* YAuSn in F-43m, Y and Au on each other's sites, charge: 0: ML-r²SCAN energy to exchange two nearby atoms 6.2 eV
* amorphous Co82Ga11P7: ML-r²SCAN (remark: a learned potential made the glass) density 8.6 g/cm³
* La4Pt2Bi in I-42d: ML-r²SCAN bulk modulus 58 GPa
* minrecordite (CaZn(CO3)2), hydrogen interstitial (H_i), growth conditions most conducive to defect formation: ML-r2SCAN with HSE06 band edges (remark: further charges may be stable) formation energy with Fermi level in mid gap 1.8 eV
* RbTi10O3N8 (0001) in R-3m: ML-r2SCAN+rVV10 surface energy 0.3 J/m2
* amorphous La2O3-MgO (molar ratio 34.2:65.8): ML-r²SCAN (remark: a learned potential made the glass) static dielectric constant 20
* LaYAl6Te12 in Cm: ML-r2SCAN+rVV10 hole mass 1.0 m_e
* Y2RuPd (111) in Fm-3m: ML-r²SCAN surface energy 1.5 J/m2